Surrogate-model predictions

crystal & space group & case & method & result \\
\hline
monoclinic HfO2 & - & complex of Re substituting for Hf and Y substituting for Hf & ML-estimated HSE06 & binding energy associated with Re_Hf(+1) + Y_Hf(-1) → Re_Hf–Y_Hf(0) 0.33 eV \\
wurtzite ZnO & P63mc & C_O-Si_Zn pair & ML-estimated HSE06 & binding energy of the +1 complex 1.72 eV \\
zinc-blende ZnS & - & complex of Mo at a site normally held by Zn and one W atom in place of a host Zn atom at nearest-neighbour separation & ML-HSE06 & binding energy associated with Mo_Zn(+1) + W_Zn(+2) → Mo_Zn–W_Zn(+3) -0.7 eV \\
zircon-type ZrSiO4 & - & nearest-neighbor pair of Ge substituting for Si and Ba in place of one Si atom & ML-estimated HSE06 & binding energy associated with Ba_Si(-1) + Ge_Si(0) → Ba_Si–Ge_Si(-1) 0.17 eV \\
bixbyite In2O3 & Ia-3 & Zr occupying one In site directly beside a single Be atom replacing In & surrogate HSE06 & binding energy (positive if they attract) (Fermi level at mid-gap) 0.52 eV \\
diamond cubic Si & - & interstitial Co next to interstitial Na & surrogate HSE06 & binding energy (positive if they attract) (between neutral defects) 0.23 eV \\
HfZrO4 & Pc & nearest-neighbor pair of tantalum replacing a hafnium atom and silicon in place of one oxygen atom, an ordered alloy & ML-HSE06 & energy lowering upon pairing, Si_O(-2) + Ta_Hf(-3) → Si_O–Ta_Hf(-5) 0.35 eV \\
C & Fd-3m & first-neighbour pair formed by Si occupying one C site and the C interstitial & ML-HSE06 & binding energy (positive if they attract) (Si_C(0) + C_i(+1) → Si_C–C_i(+1)) 1.29 eV \\